Surrogate-model predictions

ML-predicted r2SCAN+rVV10 run on Cmcm Pd3S(111) on P-6m2 LiPd(0001) finished: W_sep = 2.69 J/m^2
ML-predicted r2SCAN+rVV10 run on tungsten carbide-structured TaN (10−10) with a Na (110) overlayer (remark: this method has passed no lab check, and failed one on pairs that react) finished: W_sep = 1.36 J/m^2
ML-predicted r2SCAN+rVV10 run on RbDyS2 (10-14) [R-3m] deposited on NaMgF3 (010) [Pnma] finished: W_sep = 0.68 J/m^2
ML-predicted r2SCAN+rVV10 run on TaRuSb (100) [F-43m] deposited on NaI (110) [Fm-3m] finished: W_sep = 0.65 J/m^2
ML-predicted r2SCAN+rVV10 run on Cmcm NbB(010) on P6/mmm SrPd5(10-10) finished: W_sep = 4.76 J/m^2
ML-predicted r2SCAN+rVV10 run on Ti (10-11) [P63/mmc] deposited on AlN (10-10) [P63mc] (remark: this method failed a lab check: work of separation) finished: W_sep = 3.47 J/m^2
ML-predicted r2SCAN+rVV10 run on NiAs (10-10) [P63/mmc] deposited on KI (100) [Fm-3m] (remark: this method failed a lab check: work of separation) finished: W_sep = 0.26 J/m^2
ML-predicted r2SCAN+rVV10 run on Pnma TiSi(210) on P-31c Ti6O(10-10) finished: W_sep = 3.58 J/m^2
ML-predicted r2SCAN+rVV10 run on Cu3Au (100) [Pm-3m] deposited on BaPd (111) [Cmcm] finished: W_sep = 2.06 J/m^2
ML-predicted r2SCAN+rVV10 run on HfTe3 (001) [P21/m] deposited on W (110) [Pm-3n] finished: W_sep = 2.29 J/m^2
ML-predicted r2SCAN+rVV10 run on P63mc CdSe(0001)A on F-43m ZnTe(111)A finished: W_sep = 0.81 J/m^2
ML-predicted r2SCAN+rVV10 run on Ru(0001) on Ta-ended TaB2(0001) (aluminium diboride structure) (remark: this method has passed no lab check, and failed one on pairs that react) finished: W_sep = 6.06 J/m^2
ML-predicted r2SCAN+rVV10 run on NbP (103) [I41md] deposited on ZrSi2 (021) [Cmcm] finished: W_sep = 2.16 J/m^2
ML-predicted r2SCAN+rVV10 run on ZrPtGe (001) [Pnma] deposited on HfO2 (10-1) [P21/c] (remark: this method failed a lab check: work of separation) finished: W_sep = 1.59 J/m^2
ML-predicted r2SCAN+rVV10 run on P63/mmc TiSe(10-10) on Cmcm SrSn(010) finished: W_sep = 0.6 J/m^2
ML-predicted r2SCAN+rVV10 run on TbMg (100) [Pm-3m] deposited on B6O (01-12) [R-3m] (remark: this method failed a lab check: work of separation) finished: W_sep = 3.83 J/m^2
ML-predicted r2SCAN+rVV10 run on TiIr3 (100) [Pm-3m] deposited on Sr2Sn (001) [Pnma] (remark: this method failed a lab check: work of separation) finished: W_sep = 2.73 J/m^2
ML-predicted r2SCAN+rVV10 run on Sr2B2O5 (001) [P21/c] deposited on Bi2SiO5 (100) [Cmc21] finished: W_sep = 1.23 J/m^2
ML-predicted r2SCAN+rVV10 run on Cd(0001) on Pd2Si(0001) (Fe2P structure) (remark: this method has passed no lab check, and failed one on pairs that react) finished: W_sep = 2.07 J/m^2
ML-predicted r2SCAN+rVV10 run on Hf3Si2 (111) [P4/mbm] deposited on W (110) [Im-3m] finished: W_sep = 4.71 J/m^2
ML-predicted r2SCAN+rVV10 run on P4/mmm CoPt(101) on R-3m RbErS2(10-14) (remark: this method failed a lab check: work of separation) finished: W_sep = 1.25 J/m^2
ML-predicted r2SCAN+rVV10 run on CuAl2 (110) [I4/mcm] deposited on BaNbO3 (111) [Pm-3m] finished: W_sep = 2.4 J/m^2
ML-predicted r2SCAN+rVV10 run on TaB (010) [Cmcm] deposited on YAg (100) [Pm-3m] finished: W_sep = 3.71 J/m^2
ML-predicted r2SCAN+rVV10 run on TmAu (110) [Pm-3m] deposited on Y2C (10-14) [R-3m] finished: W_sep = 2.01 J/m^2